A fitted model's guesses for real and hypothetical materials (not calculations)

crystal & symmetry & functional & K/μ \\
\hline
ZrTl$_{6}$Pt$_{2}$F$_{18}$ & P$\bar{3}$m1 & ML-r²SCAN & 3.07 \\
Hg$_{2}$MgTe$_{2}$S & Cmc2$_{1}$ & ML-r2SCAN+rVV10 & 3.40 \\
Ga5Cu5Sn6Te2S20 & C2/c & ML-r²SCAN & 1.89 \\
Tb$_{6}$Y$_{9}$Ga$_{10}$ & R3m & ML-r²SCAN & 1.65 \\
Sc$_{6}$Rh$_{5}$Ge & P2/m & ML-r²SCAN & 2.96 \\
CoPd(SeO$_{3}$)$_{2}$ & C2/c & ML-r²SCAN & 2.28 \\
Zn$_{17}$Ga$_{3}$Ni$_{29}$ & P2$_{1}$/c & ML-r²SCAN & 2.53 \\
Pd$_{4}$P$_{3}$Te & I$\bar{4}$2m & ML-r2SCAN+rVV10 & 4.27 \\
InCrTaO$_{6}$ & P4$_{2}$nm & ML-r2SCAN+U & 2.58 \\
Te$_{2}$Ir & I4/mcm & ML-r²SCAN & 2.27 \\
V$_{3}$Co$_{20}$B$_{6}$ & Fm$\bar{3}$m & ML-r²SCAN & 2.04 \\
Lu5Si4 & Pnma & ML-r²SCAN & 1.66 \\
TcBe$_{22}$ & Fd$\bar{3}$m & ML-r²SCAN & 0.901 \\
InSb$_{3}$O$_{9}$ & P1 & ML-r²SCAN & 1.88 \\
CaGa$_{3}$In$_{2}$ & Cmmm & ML-r²SCAN & 3.66 \\
ordered Ba$_{0.2}$Ca$_{0.8}$Ni & P4/mmm & ML-r²SCAN & 2.06 \\
ordered BaIn$_{0.5}$Ga$_{0.5}$ & Amm2 & ML-r²SCAN & 2.04 \\
La$_{2}$MgRu$_{4}$Zn$_{3}$ & P$\bar{4}$m2 & ML-r²SCAN & 3.98 \\
VAs2O7 & C2/c & ML-r2SCAN+U & 1.35 \\
TePt$_{3}$Se$_{2}$S$_{6}$ & R$\bar{3}$m & ML-r2SCAN+rVV10 & 1.96 \\
Sc$_{2}$CoZn$_{16}$ & C2 & ML-r²SCAN & 1.96 \\
Sc$_{2}$O(CN$_{2}$)$_{2}$ & P2 & ML-r²SCAN & 2.44 \\
zinc-blende HgO & - & ML-r2SCAN+rVV10 & 8.03 \\
MgZr$_{7}$ & Immm & ML-r²SCAN & 2.12 \\